Estimated by a model fitted to DFT

compound	system	theory	remark	+1/0 level, VBM-referenced [eV]
wurtzite AlN	As_N-C_N pair	ML-estimated HSE06	shallow levels aren't counted	1.9